Machine-learning estimates, not calculations

We ran ML-r2SCAN on interstitially diffusing W carrying total charge 0 in GaP (zinc-blende) and found that its migration barrier is 1.17 eV.
We ran ML-predicted HSE06 on vacancy-mediated vanadium diffusion on the C sublattice in hexagonal SiC (space group No. 186) (4H, neutral charge state) and found that its migration barrier is 4.66 eV.
We ran ML-predicted HSE06 on Lu on Ga moving with a neighbouring V_Ga, q = -3 in GaN (wurtzite) and found that its migration enthalpy is 2.52 eV.
We ran ML-r2SCAN on Ga_O–V_O pair with charge -1 in ZrO2 (tetragonal) and found that its diffusion barrier is 2.92 eV.
When Ru interstitial with charge +1 in cuprite Cu2O is calculated with ML-HSE06, the kinetic barrier to long-range diffusion is 0.86 eV.
We ran surrogate r2SCAN on vacancy-mediated P_W (V_W partner) in bcc W and found that its diffusion barrier is 1.98 eV.
When vacancy-mediated S diffusion in Nb (space group Im-3m) (bcc, on Nb's site, paired with a vacancy of Nb) is calculated with estimated r2SCAN, the activation energy for migration is 1.11 eV.
We ran ML-estimated r2SCAN on Br interstitial in the +3 charge state in HfO2 (space group Pca21) (polar orthorhombic) and found that its energy barrier for diffusion (excluding formation) is 1.66 eV.
We ran ML-predicted HSE06 on the +1 state of vacancy-assisted B on Si sites (with V_Si) in Si (space group Fd-3m) (diamond-cubic) and found that its activation energy for migration is 2.13 eV.
We ran ML-r2SCAN on the 0 state of interstitially diffusing Sn in InGaAs2 (space group P-4m2) (ordered zinc-blende) and found that its rate-limiting migration barrier is 0.56 eV.
We ran surrogate r2SCAN on Cr hopping via vacancies in Cu (space group Fm-3m) (fcc, on Cu's site, paired with a vacancy of Cu) and found that its diffusion barrier is 0.76 eV.
We ran estimated r2SCAN on carbon migration by the vacancy mechanism in Y3Al5O12 (space group Ia-3d) (garnet, on O's site, paired with a vacancy of O, charge 0) and found that its migration barrier is 2.12 eV.
We ran estimated r2SCAN on the +1 state of S in interstitial configuration in SiO2 (space group P3221) (α-quartz) and found that its migration barrier is 0.79 eV.
When mobile interstitial Pd with charge +3 in Al2O3 (corundum) is calculated with ML-estimated r2SCAN, the migration barrier is 3.2 eV.
We ran surrogate r2SCAN on the Cu_Ga-V_Ga pair [-4] in Ga2O3 (space group C2/m) (β-phase) and found that its hopping barrier for long-range diffusion is 1.96 eV.
When the +2 state of Te in interstitial configuration in In2O3 (space group Ia-3) (bixbyite) is calculated with ML-estimated r2SCAN, the migration barrier is 1.29 eV.
When diffusion of interstitial vanadium in In1 P1 (space group #216) (zinc-blende, charge state +2) is calculated with ML-estimated HSE06, the migration barrier is 1.39 eV.
We ran ML-r²SCAN on vanadium migration by the interstitial mechanism in AlN (space group P63mc) (wurtzite, charge 0) and found that its migration barrier is 2.05 eV.
When Y_B + V_B complex in charge state +3 in BAs (space group F-43m) (zinc-blende) is calculated with estimated r2SCAN, the migration enthalpy is 3.76 eV.
When substitutional B on the Zn sublattice diffusing with a Zn vacancy in charge state -1 in ZnO (space group P63mc) (wurtzite) is calculated with ML-estimated HSE06, the kinetic barrier to long-range diffusion is 2.07 eV.
We ran surrogate HSE06 on C substituting O and migrating via a O vacancy in the 0 charge state in Sc2O3 (bixbyite) and found that its activation energy for migration is 2.04 eV.
We ran surrogate HSE06 on the -1 state of N on the F site paired with a F vacancy in CaF2 (space group Fm-3m) (fluorite-type) and found that its migration barrier is 1.45 eV.
We ran ML-estimated r2SCAN on mobile interstitial Br [+1] in rhombohedral LiTaO3 and found that its migration enthalpy is 1.34 eV.
We ran surrogate r2SCAN on interstitial Si diffusion in AlAs (space group F-43m) (zinc-blende, charge +4) and found that its migration barrier is 1.92 eV.